- Fddd Ag2SO4(011) on Pnnm OsAs2(101): ML-r2SCAN+rVV10 (remark: this method failed a lab check) separation work 1.20 J/m²
- bct In (001)/monoclinic Ni3Sn4 (001) junction: ML-r2SCAN+rVV10 (remark: this method failed a lab check) separation work 1.56 J/m²
- wolframite-type ZnWO4 (110)/orthorhombic Cu3Sn (001) junction: ML-r2SCAN+rVV10 (remark: this method failed a lab check) separation work 0.78 J/m²
- rhombohedral SrCN2 (11-20)/tetragonal BaTe2 (100) junction: ML-r2SCAN+rVV10 (remark: this method failed a lab check) separation work 0.61 J/m²
- cubic SnF3 (100)/orthorhombic Nb3B4 (001) junction: ML-r2SCAN+rVV10 (remark: this method failed a lab check) separation work 2.36 J/m²
- P4/nmm BiOF(001) on R-3m B6As(10-11): ML-r2SCAN+rVV10 (remark: this method failed a lab check) separation work 1.26 J/m²
- cubic GaP (100)/rhombohedral KErTe2 (0001) junction: ML-r2SCAN+rVV10 (remark: this method failed a lab check) separation work 0.52 J/m²
- body-centered cubic K (110)/MgCu2-type NdPt2 (111) junction: ML-r2SCAN+rVV10 (remark: this method failed a lab check) separation work 1.13 J/m²